MgY4La5 (P4/mmm)
functional: ML-r2SCAN meta-GGA
intraband plasma frequency: 2.52 eV

Ca8Pd2Pt3Au3 (No. 123)
functional: ML-r2SCAN meta-GGA
intraband plasma frequency: 4.64 eV

Ba5Ag2 (No. 12)
functional: ML-r2SCAN meta-GGA
intraband plasma frequency: 1.74 eV

FeInAl (No. 62)
functional: ML-r2SCAN meta-GGA
intraband plasma frequency: 2.44 eV

Zr4InSbN2 (No. 187)
functional: ML-r2SCAN meta-GGA
intraband plasma frequency: 3.87 eV

CoFe3 (No. 136)
functional: ML-r2SCAN meta-GGA
intraband plasma frequency: 6.12 eV

Sc3Ir2Zn4 (No. 12)
functional: ML-r2SCAN meta-GGA
intraband plasma frequency: 3.87 eV

PtSc6S4 (No. 63)
functional: ML-r2SCAN meta-GGA
intraband plasma frequency: 2.60 eV

Ca8Si3Ag10Pt3 (No. 99)
functional: ML-r2SCAN meta-GGA
intraband plasma frequency: 3.30 eV

Pd3AsSe4 (No. 65)
functional: ML-r2SCAN meta-GGA
intraband plasma frequency: 3.85 eV

Ca4O3 (No. 166)
functional: ML-r2SCAN, from the Fermi surface
⟨ħω_p⟩: 2.37 eV

Mg2Pd8Zn (No. 123)
functional: ML-r2SCAN meta-GGA
intraband plasma frequency: 4.82 eV

Al3Ge11 (No. 71)
functional: ML-r2SCAN meta-GGA
intraband plasma frequency: 3.94 eV

Ca3Mg2Zr4 (No. 12)
functional: ML-r2SCAN meta-GGA
intraband plasma frequency: 1.95 eV

Fe2RhNi6 (Fmmm)
functional: ML-r2SCAN meta-GGA
intraband plasma frequency: 5.83 eV

Zr2ZnC3 (No. 164)
functional: ML-r2SCAN meta-GGA
intraband plasma frequency: 3.89 eV

CeRuGe5 (I-42m)
functional: ML-r2SCAN meta-GGA
intraband plasma frequency: 1.85 eV

CaCo2 (No. 194)
functional: ML-r2SCAN meta-GGA
intraband plasma frequency: 3.79 eV

CoRuZnEr (No. 216)
functional: ML-r2SCAN meta-GGA
intraband plasma frequency: 3.72 eV

LaAgPdAu (P-6)
functional: ML-r2SCAN meta-GGA
intraband plasma frequency: 4.15 eV

SbCr2V2Te8 (No. 44)
functional: ML-r2SCAN+rVV10
intraband plasma frequency: 1.26 eV

Ta8Co3Cu7NiHg2 (No. 123)
functional: ML-r2SCAN meta-GGA
intraband plasma frequency: 3.22 eV

GaCu6Zn2 (No. 189)
functional: ML-r2SCAN meta-GGA
intraband plasma frequency: 7.40 eV

TcAs2 (C2/m)
functional: ML-r2SCAN meta-GGA
intraband plasma energy at the r2SCAN level: 2.22 eV

CaMo6Sb8 (R-3)
functional: ML-r2SCAN+rVV10, from the Fermi surface
⟨ħω_p⟩: 1.70 eV

LaCo2Al2B (No. 123)
functional: ML-r2SCAN meta-GGA
intraband plasma frequency: 3.38 eV

La2Mg6Ni2Au9 (No. 53)
functional: ML-r2SCAN meta-GGA
intraband plasma frequency: 3.85 eV

Sc6HfZr2 (C2/m)
functional: ML-r2SCAN meta-GGA
intraband plasma frequency: 2.46 eV

W5B4Pd (No. 123)
functional: ML-r2SCAN meta-GGA
intraband plasma frequency: 5.29 eV

Sc2CoSi (Amm2)
functional: ML-r2SCAN meta-GGA
intraband plasma frequency: 2.47 eV

KSrRhNbO6 (No. 43)
functional: ML-r2SCAN meta-GGA
intraband plasma frequency: 1.62 eV

YHF (No. 187)
functional: ML-r2SCAN meta-GGA
intraband plasma frequency: 3.32 eV